Machine-learning estimates, not calculations

- germanium, Clᵢ-Sb_Ge associate: ML-predicted DFT-HSE06 (remark: shallow levels aren't counted) transition level above valence band (+2/+1) 0.33 eV
- silicon, defect pair of substitutional vanadium and substitutional palladium: ML-estimated DFT-HSE06 binding energy (positive if they attract) (Pd_Si(0) + vanadium_Si(+1) → Pd_Si–vanadium_Si(+1)) 0.9 eV
- 4H-silicon carbide, S_C-Cl_C associate: ML-DFT-HSE06 binding energy (positive if they attract) (Cl_C(+1) + S_C(+2) → Cl_C–S_C(+3)) -0.5 eV
- InGaZnO4 (P2/m), Si on Ga's site next to interstitial N, an ordered alloy: surrogate DFT-HSE06 binding energy (positive if they attract) (Si_Ga(+1) + N_i(+2) → Si_Ga–N_i(+3)) -0.81 eV
- ZrSiO4 (I41/amd), Ca on Si's site next to W on Zr's site: ML-DFT-HSE06 (remark: shallow levels aren't counted) transition level above valence band (0/-1) 3.85 eV
- alpha-aluminum oxide (R3̄c), Beᵢ-Li_Al associate: ML-estimated DFT-HSE06 binding energy (positive if they attract) (Li_Al(-2) + Be_i(+2) → Li_Al–Be_i(0)) 2.81 eV
- aluminum nitride, Ti_Al-As_N associate: estimated DFT-HSE06 (remark: shallow levels aren't counted) transition level above valence band (+2/+1) 0.54 eV
- argutite (germania), K_Ge-C_Ge associate: estimated DFT-HSE06 (remark: shallow levels aren't counted) transition level above valence band (+2/+1) 0.24 eV
- HfO2 (P21/c), N migration by the vacancy mechanism, monoclinic, on O's site, paired with a vacancy of O, charge -1: estimated DFT-r2SCAN migration barrier 3.03 eV
- α-stannous oxide (P4/nmm), Li_Sn-Cu_Sn associate: surrogate DFT-HSE06 (remark: shallow levels aren't counted) transition level above valence band (-1/-2) 0.52 eV
- tetragonal zirconium dioxide, vacancy-mediated aluminum diffusion on the zirconium sublattice, 5- charge state: surrogate DFT-r2SCAN migration barrier 2.63 eV
- molybdenite (molybdenum disulphide) (P6₃/mmc), Va_S-N_S associate: ML-DFT-HSE06 binding energy (positive if they attract) (N_S(0) + v_S(0) → N_S–v_S(0)) 0.51 eV
- zinc(II) oxide, F_O-C_O associate: ML-estimated DFT-HSE06 binding energy (positive if they attract) (C_O(+4) + F_O(+1) → C_O–F_O(+5)) -1.47 eV
- beta-silicon nitride (P6₃/m), Sn_Si-As_Si associate: ML-predicted DFT-HSE06 binding energy (positive if they attract) (As_Si(-1) + Sn_Si(-2) → As_Si–Sn_Si(-3)) -0.42 eV
- indium(III) phosphide, Zr_In-Li_In associate: estimated DFT-HSE06 (remark: shallow levels aren't counted) transition level above valence band (0/-1) 0.11 eV
- antiferrodistortive STO, Mo_Sr-Mg_Sr associate: ML-DFT-HSE06 (remark: shallow levels aren't counted) transition level above valence band (0/-1) 3.34 eV
- bixbyite yttria, Se_O-Ca_Y associate: surrogate DFT-HSE06 binding energy (positive if they attract) (Ca_Y(-1) + Se_O(0) → Ca_Y–Se_O(-1)) 0.29 eV
- gallium(III) arsenide, Kᵢ-Va_Ga associate: estimated DFT-HSE06 binding energy (positive if they attract) (between neutral defects) 1.84 eV
- SnO2 (P42/mnm), W migration by the interstitial mechanism, rutile, charge +4: ML-DFT-HSE06 migration barrier 1.56 eV
- sphalerite (zinc sulphide), I_S-Be_Zn associate: ML-DFT-HSE06 binding energy (positive if they attract) (Fermi level at mid-gap) 0.45 eV
- orthorhombic disilicon dinitride oxide, interstitial platinum (Ptᵢ) diffusion, 2+ charge state: surrogate DFT-HSE06 migration barrier 0.99 eV
- gallium(III) phosphide, Nᵢ-Se_P associate: estimated DFT-HSE06 binding energy (positive if they attract) (between neutral defects) 1.82 eV
- hexagonal lanthana (P3̄m1), Cuᵢ-Cᵢ associate: ML-DFT-HSE06 binding energy (positive if they attract) (between neutral defects) 1.92 eV
- cubic calcium fluoride, Fᵢ-Mg_Ca associate: ML-estimated DFT-HSE06 binding energy (positive if they attract) (Fermi level at the conduction band's bottom) 0.05 eV